Estimates, from a fitted model

Columns: ML-estimated average atomic volume [Å³ per atom]; ML-estimated bulk modulus B [GPa]
Cs2ZnO2 (I4/mmm) = 23.3, 34.6
Ca2Sc2Ge2O9 = 12.58, 125
Ba2YCu2.82Mn0.18O7 = 13.33, 110
KAlSe2 = 28.3, 21.9
LiMnH2P3O7 = 12.08, 39.8
YbB5O8(OH)2 = 9.51, 82
Rb2CdGe3S8 = 26.5, 22.3
RbBa4Ru4AuO4 = 21.1, 73